Estimated by a model fitted to DFT

* calcium(111)/chromium tetraboride (100): ML-r2SCAN+rVV10 interfacial work of separation 3.16 J/m²
* nickel disilicide (110)/tantalum disilicide (10-10): ML-r2SCAN+rVV10 interfacial work of separation 2.68 J/m²
* MgAu(111)/silver(111): ML-r2SCAN+rVV10 interfacial work of separation 2 J/m²
* LaPb3(110)/Ba3As14(010): ML-r2SCAN+rVV10 (remark: this method failed a lab check: work of separation) interfacial work of separation 0.86 J/m²
* tantalum monoboride (010)/tungsten disilicide (001): ML-r2SCAN+rVV10 interfacial work of separation 5.56 J/m²
* cubic carbon(110)/lead fluoride (110): ML-r2SCAN+rVV10 interfacial work of separation 0.56 J/m²
* Sn-terminated orthorhombic perovskite-type calcium stannate (010)–palladium(111) interface: ML-r2SCAN+rVV10 (remark: this method failed a lab check: a work of adhesion's change between two substrates) interfacial work of separation 1.92 J/m²
* ruthenium diphosphide (010)/trigonal silicon nitride (10-10): ML-r2SCAN+rVV10 interfacial work of separation 2.05 J/m²
* sodium(110)/cobalt monogermanide (110): ML-r2SCAN+rVV10 interfacial work of separation 1.51 J/m²
* Fm-3m HoTe(100) on R-3m Ca2PI(10-14): ML-r2SCAN+rVV10 (remark: this method failed a lab check: work of separation) interfacial work of separation 0.94 J/m²
* HfW2(100)/Sr3Ti2O7(001): ML-r2SCAN+rVV10 (remark: this method failed a lab check: work of separation) interfacial work of separation 2.09 J/m²
* tribarium silicate (112)/hafnium triselenide (10-1): ML-r2SCAN+rVV10 interfacial work of separation 0.47 J/m²
* Pm-3n V3Sn(100) on P63/mmc V2GaC(0001): ML-r2SCAN+rVV10 interfacial work of separation 4.56 J/m²
* TaNi3(001)/tetrapalladium sulfide (001): ML-r2SCAN+rVV10 interfacial work of separation 4.02 J/m²
* La(001) on KBr(001) (rock salt structure): ML-r2SCAN+rVV10 (remark: this method failed a lab check: a work of adhesion's change between two substrates) interfacial work of separation 0.37 J/m²
* P-6m2 MoP(0001) on Cmce KO(111): ML-r2SCAN+rVV10 (remark: this method failed a lab check: work of separation) interfacial work of separation 0.72 J/m²
* monoclinic molybdenum dioxide (010)/yttrium hexaboride (111): ML-r2SCAN+rVV10 interfacial work of separation 2.17 J/m²
* FeB-type titanium monoboride (101)–niobium(110) interface: ML-r2SCAN+rVV10 (remark: this method has passed no lab check, and failed one on pairs that react) interfacial work of separation 5.25 J/m²
* Ir2Si(010)/Sr2SnS4(100): ML-r2SCAN+rVV10 (remark: this method failed a lab check: work of separation) interfacial work of separation 0.86 J/m²
* Zr3AlN(010)/CaZn2P2(10-11): ML-r2SCAN+rVV10 (remark: this method failed a lab check: work of separation) interfacial work of separation 2.29 J/m²
* scheelite-type YLF(101)–rhenium(0001) interface: ML-r2SCAN+rVV10 (remark: this method failed a lab check: a work of adhesion's change between two substrates) interfacial work of separation 0.49 J/m²
* dititanium carbide (100)/Hf3Te2(001): ML-r2SCAN+rVV10 interfacial work of separation 1.08 J/m²
* SrGa4(103)/ruthenium(0001): ML-r2SCAN+rVV10 interfacial work of separation 2.95 J/m²
* Ti(0001) on MoSi2(110) (molybdenum disilicide structure): ML-r2SCAN+rVV10 (remark: this method has passed no lab check, and failed one on pairs that react) interfacial work of separation 4.61 J/m²